Machine-learning estimates, not calculations

With ML-estimated HSE06, we obtain for the B-Fe pair (B(Al)–Fe(Al)) in wurtzite AlN (remark: shallow levels aren't counted) an acceptor ionization energy (0/−1) of 3.3 eV.
With ML-estimated HSE06, we obtain for Sb on Ga's site next to interstitial C in β-Ga2O3 (C2/m) (remark: shallow levels aren't counted) a (+3/+2) thermodynamic transition level above the valence band edge of 2.33 eV.
With ML-predicted HSE06, we obtain for the Ge-Zr pair (Ge(La)–Zr(La)) in rhombohedral LaAlO3 (remark: shallow levels aren't counted) a (+2/0) thermodynamic transition level above the valence band edge of 3.45 eV.
Calculations on the Cu-H pair (Cu(i)–H(i)) in diamond cubic Si (Fd-3m, no. 227) with ML-estimated HSE06 (remark: shallow levels aren't counted) yield a (+2/0) thermodynamic transition level above the valence band edge of 0.04 eV.
With estimated HSE06, we obtain for a Ba-on-Zr substitution adjacent to vanadium in an interstitial position in m-ZrO2 (remark: shallow levels aren't counted) a (+3/+1) thermodynamic transition level above the valence band edge of 0.92 eV.
With estimated HSE06, we obtain for the Ga-Y pair (Ga(Si)–Y(Si)) in sinoite (Si2N2O) (remark: shallow levels aren't counted) an acceptor ionization energy (0/−1) of 1.2 eV.
Calculations on P on Si's site next to interstitial Na in α-quartz SiO2 (P3221) with estimated HSE06 (remark: shallow levels aren't counted) yield a (+2/0) thermodynamic transition level above the valence band edge of 4.39 eV.
With ML-estimated HSE06, we obtain for the Ca-La pair (Ca(Ge)–La(Ge)) in rutile GeO2 (P4_2/mnm, no. 136) (remark: shallow levels aren't counted) a (−2/−3) thermodynamic transition level above the valence band edge of 2.05 eV.
With ML-HSE06, we obtain for the C-F pair (C(N)–F(N)) in h-BN (remark: shallow levels aren't counted) a (+1/0) thermodynamic transition level above the valence band edge of 3.62 eV.
Calculations on the Co-O pair (Co(i)–O(i)) in monoclinic HfO2 with ML-HSE06 (remark: shallow levels aren't counted) yield a (+2/+1) thermodynamic transition level above the valence band edge of 1.71 eV.
With ML-estimated HSE06, we obtain for the Ga-P pair (Ga(Mo)–P(S)) in molybdenite (MoS2) (P6_3/mmc, no. 194) (remark: shallow levels aren't counted) a (−2/−3) thermodynamic transition level above the valence band edge of 1.08 eV.
Calculations on the Al-Al pair (Al(C)–Al(C)) in 4H-SiC (P6_3mc, no. 186) with surrogate HSE06 (remark: shallow levels aren't counted) yield a (−1/−2) thermodynamic transition level above the valence band edge of 2.37 eV.
With ML-predicted HSE06, we obtain for the Ca-Ta pair (Ca(B)–Ta(B)) in cubic BAs (F-43m, no. 216) (remark: shallow levels aren't counted) a (+1/0) thermodynamic transition level above the valence band edge of 1.09 eV.
With surrogate HSE06, we obtain for the Si-Fe pair (Si(Sc)–Fe(i)) in cubic Sc2O3 (remark: shallow levels aren't counted) a (+1/−1) thermodynamic transition level above the valence band edge of 4.8 eV.
With ML-estimated HSE06, we obtain for the vacancy-Mn pair (V(Ti)–Mn(i)) in rutile TiO2 (remark: shallow levels aren't counted) a (+3/0) thermodynamic transition level above the valence band edge of 0.8 eV.
Calculations on the Mg-S pair (Mg(Al)–S(O)) in sapphire (Al2O3) with ML-predicted HSE06 (remark: shallow levels aren't counted) yield a (+5/+3) thermodynamic transition level above the valence band edge of 0.44 eV.
With ML-HSE06, we obtain for In on Zr's site next to P on Si's site in ZrSiO4 (I41/amd) (remark: shallow levels aren't counted) a (0/−2) thermodynamic transition level above the valence band edge of 5.84 eV.
With ML-predicted HSE06, we obtain for the Ge-Li pair (Ge(Si)–Li(Si)) in β-Si3N4 (remark: shallow levels aren't counted) a (+1/0) thermodynamic transition level above the valence band edge of 0.2 eV.
With estimated HSE06, we obtain for Cl on O's site next to Ga on Mg's site in MgO (Fm-3m) (remark: shallow levels aren't counted) a (+2/0) thermodynamic transition level above the valence band edge of 5.01 eV.
Calculations on the Al-Mn pair (Al(Zn)–Mn(Zn)) in InGaZnO4 (P2/m, no. 10) (ordered alloy structure) with estimated HSE06 (remark: shallow levels aren't counted) yield a (+2/+1) thermodynamic transition level above the valence band edge of 0.85 eV.
With estimated HSE06, we obtain for the Si-N pair (Si(Zn)–N(i)) in ZnTe (F-43m, no. 216) (remark: shallow levels aren't counted) a (+1/−1) thermodynamic transition level above the valence band edge of 1.58 eV.
Calculations on the Sn-Sn pair (Sn(Zn)–Sn(Zn)) in sphalerite (ZnS) with ML-predicted HSE06 (remark: shallow levels aren't counted) yield a (+4/+2) thermodynamic transition level above the valence band edge of 0.97 eV.
Calculations on the vacancy-F pair (V(Zn)–F(i)) in zinc-blende ZnSe (F-43m, no. 216) with ML-predicted HSE06 (remark: shallow levels aren't counted) yield a (−1/−2) thermodynamic transition level above the valence band edge of 1.27 eV.
Calculations on the Si-vacancy pair (Si(Be)–V(Be)) in bromellite (BeO) with ML-estimated HSE06 (remark: shallow levels aren't counted) yield a (+2/+1) thermodynamic transition level above the valence band edge of 0.44 eV.